Surrogate-model predictions

a monoclinic Pd₅B₂(100)/α-Al(111) junction was studied in surrogate r²SCAN+rVV10, where its separation work equals 3.86 J/m².

a cubic NiAl(110)/hexagonal HfB₂(112̄0) junction was studied in surrogate r²SCAN+rVV10, where its separation work equals 3.63 J/m².

Within surrogate r²SCAN+rVV10, Fm-3m LiBr(110) on Pnma LaYO3(001) is found to have a separation work of 0.79 J/m².

Within surrogate r²SCAN+rVV10, a rhombohedral Bi₃Se₄(0001)/scheelite CaWO₄(001) junction (remark: this method failed a lab check: work of separation) is found to have a separation work of 0.29 J/m².

Within surrogate r²SCAN+rVV10, a tetragonal BaTiO₃(210)/tetragonal Th₂N₂Te(103) junction is found to have a separation work of 2.04 J/m².

a cubic ZrN(100)/tetragonal La₂O₂Te(101) junction was studied in surrogate r²SCAN+rVV10 (remark: this method failed a lab check: work of separation), where its separation work equals 0.82 J/m².

a hexagonal YCu₅(0001)/cubic PbSe(110) junction was studied in surrogate r²SCAN+rVV10 (remark: this method failed a lab check: work of separation), where its separation work equals 1.5 J/m².

an A15 Nb₃Te(111)/rhombohedral Ge₄As₂Te₇(0001) junction was studied in surrogate r²SCAN+rVV10 (remark: this method failed a lab check: work of separation), where its separation work equals 2.74 J/m².

a fcc Co(111)/cubic ZrO₂(111) junction was studied in surrogate r²SCAN+rVV10 (remark: this method failed a lab check: work of separation), where its separation work equals 1.19 J/m².

Within surrogate r²SCAN+rVV10, a bcc V(100)/orthorhombic CaTi₂O₄(010) junction is found to have a separation work of 3.24 J/m².

Within surrogate r²SCAN+rVV10, a δ-Ni₂Si(100)/cubic Na₂Se(110) junction (remark: this method failed a lab check: work of separation) is found to have a separation work of 1.2 J/m².

a cubic FeSi(110)/hexagonal LiO(112̄0) junction was studied in surrogate r²SCAN+rVV10, where its separation work equals 3.25 J/m².